{"compound": "Ni23N6", "space_group": "Fm-3m", "method": "ML-DFT-r2SCAN", "degree of spin polarization of the current [%]": 14}
{"compound": "YCrTb3", "space_group": "P21/m", "method": "ML-r2SCAN+rVV10", "remark": "4f moments left out", "degree of spin polarization of the current [%]": 2}